Estimates, from a fitted model

ML-estimated hardness [gigapascals]
Fe$_{0.55}$Cu$_{0.027}$Ni$_{0.962}$Ir$_{0.012}$Pt$_{2.449}$ is 2.99
Ba$_{2}$Ce$_{2}$Cu$_{2}$O$_{7}$ is 6.6
TaFePd$_{6}$ (P4/mmm) is 4.31
MnGa$_{2}$SnSe$_{6}$ (R3) is 2.37
Ba0.1Hf0.9W2 is 9.4
Ca0.931Mg2.021Sb0.04Al0.008 (P63/mmc) is 2.16
Ti$_{0.93}$Ta$_{0.07}$C (Fm$\bar{3}$m) is 30.4
Rb$_{1.728}$Cs$_{0.072}$S is 0.51
DyMn$_{2}$Si$_{1.95}$Ge$_{0.05}$ is 5.6
CaY$_{2}$O$_{4}$ (Pnma) is 7.1
O$_{5}$F$_{7}$ is 0.72
Ni4I4SO13 is 5.3
Zr$_{6.22}$Mn$_{0.73}$Te$_{1.64}$S$_{0.41}$ is 6.3
HoO$_{2}$ is 8.0
BTi$_{0.1}$W$_{0.9}$ is 32.7
Al$_{2}$PbC (P6$_{3}$/mmc) is 3.43
CeGd$_{2}$Ti$_{2}$Pb$_{2}$O$_{13}$ is 6.9
Au$_{13}$N$_{2}$ is 1.51
Nb$_{7}$Cu$_{3}$S$_{14}$ is 4.17
Ta$_{0.6}$Ti$_{2.4}$Al$_{0.81}$C$_{2}$ is 6.1
Zn$_{5}$Se$_{4}$ is 1.31
Er$_{2}$Cd$_{2}$Os is 2.64
Ta$_{0.933}$Nb$_{0.019}$B$_{2}$ is 25.4
FeSnSe is 2.91
Mn$_{2}$Re is 10.0
Pd$_{2}$S is 2.33
Ag$_{3}$BiS$_{3}$ is 1.04
Pt$_{0.92}$Rh$_{0.08}$ is 0.88
Mn2.66Rh5B1.7As0.3 is 6.6
GaP$_{0.98}$As$_{0.02}$ is 8.8
LuMnB4 is 23.0
Cr0.084Mn0.966Pd0.975Te0.975 (F-43m) is 2.24